ML estimates for real and hypothetical materials (not first-principles results):

crystal	symmetry	system	method	result
B6 Be5 O18 Rb8	P-1	-	ML-r2SCAN meta-GGA	effective hole mass 21 m₀
RbLiTiO3 (rubidium lithium titanium oxide)	R-3c	-	ML-r2SCAN meta-GGA	effective hole mass 2.7 m₀
H1 Na1 Ni1 O7 P2	Imm2	-	ML-r²SCAN+U	effective hole mass 7 m₀
Li2PbCl4 (lithium lead chloride)	C2/m	-	ML-r²SCAN+rVV10	effective hole mass 1.1 m₀
C26H18I8O6	Pm	-	ML-r²SCAN+rVV10	effective hole mass 4 m₀
C11H15NO2	P21	-	ML-r²SCAN+rVV10, averaged at 300 K	average hole effective mass 10 m₀
MnMgN2 (manganese magnesium nitride)	Pbcm	-	ML-r2SCAN meta-GGA	effective hole mass 1.4 m₀
La2Cu2O5	Cc	-	ML-r²SCAN+U	effective hole mass 3 m₀
Hf1 O14 Ra2 Sr1 V4	C2	-	ML-r2SCAN meta-GGA	effective hole mass 9 m₀
LiN3O4·2H2O	C2/c	-	ML-r²SCAN+rVV10	effective hole mass 14 m₀
ordered MgSnSb1.5As0.5	P4/nbm	-	ML-r²SCAN+rVV10	effective hole mass 0.3 m₀
Bi5 Ni4 O42 V4 Zr11	C2/c	-	ML-r²SCAN+U	effective hole mass 20 m₀
As2 Te2 V1	P3m1	-	ML-HSE06 with spin-orbit coupling where it matters, averaged at 300 K, over all directions	average hole effective mass (HSE06) 1.1 m₀
BeTa2S6 (beryllium tantalum sulfide)	P-1	-	ML-r²SCAN+rVV10	effective hole mass 1.1 m₀
Ag2 H12 N4 O4 Se1	P-421c	-	ML-r²SCAN+rVV10	effective hole mass 2.0 m₀
Cu1 Fe1 Mg1 O8 V2	P2	-	ML-r²SCAN+U	effective hole mass 16 m₀
C24H18Cl2N2PdSe2	P-1	-	ML-r²SCAN+rVV10	effective hole mass 11 m₀
CaZnOS	P63mc	-	ML-r2SCAN meta-GGA	effective hole mass 1.1 m₀
Ba2 Ge1 O6 Ti1	Pm-3m	-	ML-r2SCAN meta-GGA	effective hole mass 1.8 m₀
B1 N5 Si3	P3	-	ML-HSE06 with spin-orbit coupling where it matters, averaged at 300 K, over all directions	average hole effective mass (HSE06) 1.5 m₀
H2 In4 S6 Se4 Zn3	Pnma	-	ML-r²SCAN+rVV10	effective hole mass 1.4 m₀
Ac1 B2 Mo1 O6	R-3	-	ML-r²SCAN+U	effective hole mass 4 m₀
As2 Ba1 O8 Ti1	C2/m	-	ML-r2SCAN meta-GGA	effective hole mass 3.2 m₀
As1 B3 S3	C2221	carriers: holes	ML-HSE06 with spin-orbit coupling where it matters, averaged at 300 K, over all directions	average hole effective mass (HSE06) 0.5 m₀